# Output of a DFT surrogate (not simulated directly)

When an Al substitutional on Zr in zirconium dioxide in Pbca is calculated with ML-r2SCAN with HSE06 band edges (remark: further charges may be stable), the transition level above valence band (0/-1) is 1.13 eV.
When ML WSe2 covered by amorphous Tm2O3 is calculated with ML-r2SCAN with hybrid band edges (remark: a learned potential made the glass; this method failed a lab check; 4f levels left out), the electron barrier is 2.48 eV.
When orthorhombic GeSe(100) on hexagonal CdS(10-10) is calculated with ML-r2SCAN+rVV10 with HSE06 band edges, the valence offset (film less substrate) is 1.27 eV.
When the AlGaN2(000-1)–TaN interface is calculated with ML-r2SCAN with HSE06 band edges (remark: this method failed a lab check), the electron barrier is 1.88 eV.
We ran ML-r2SCAN meta-GGA on Te23Pu8O32 in Cm and found that its bulk modulus is 38.1 GPa.
We ran ML-r2SCAN+rVV10 on amorphous 60.6HfO2–25.1SiO2–10.9Al2O3–3.4Ta2O5 (mol%) (remark: a learned potential made the glass) and found that its Young's modulus is 122 GPa.
We ran ML-HSE06 hybrid DFT on K2RePu3O12 in R-3m and found that its estimated band gap is 1.75 eV.
When Li3Mn2ZnPd3O12 in C2/m is calculated with ML-r2SCAN+U, the bulk modulus is 109 GPa.
We ran ML-r2SCAN, quasi-harmonic to first order on La2Ni2Hg in Immm and found that its mean linear thermal expansion at 300 K by r2SCAN is 15.0 10⁻⁶/K.
We ran ML-r2SCAN+rVV10 with HSE06 band edges on the C15 NdMg2(111)/tetragonal Ba2SnO4(001) contact (remark: this method failed a lab check; 4f levels left out) and found that its electron barrier is 0.28 eV.
When the Na0.5K0.5TaO3/BiY0.5Al0.5O3 heterojunction, pseudomorphic on LSAT(001) is calculated with an ML model of a dielectric-dependent hybrid with spin–orbit coupling (remark: this method failed a lab check), the electron barrier from the first layer into the second is 0.25 eV.
We ran ML-HSE06 hybrid DFT on a Cd monovacancy in Cu9Cd3SnAs3S13 in R3 (remark: further charges may be stable) and found that its transition level above valence band (+1/0) is 0.01 eV.
When monolayer SnS2 on Fe(110) is calculated with ML-r2SCAN+rVV10 with HSE06 band edges (remark: this method failed a lab check), the electron barrier is 0.78 eV.
When orthorhombic CaNb2O4(011) on trigonal GeO2(01-11), coincidence cell 2 is calculated with ML-r2SCAN+rVV10 with HSE06 band edges, the valence offset (film less substrate) is 4.60 eV.
We ran ML-r2SCAN meta-GGA on Mn2Sc21Be6 in Fm-3m and found that its mean linear thermal expansion at 300 K is 10.7 ppm/K.
We ran ML-r2SCAN+rVV10 on Cs4AgI3 in P4/mmm and found that its estimated band gap is 1.56 eV.